| compound | space group | system | method | remark | midgap formation energy [eV] |
|---|---|---|---|---|---|
| CsCu3TiS4 | P21/m | N on S's site, in the growth that favours it most | ML-r2SCAN with HSE06 band edges | further charges may be stable | 2.02 |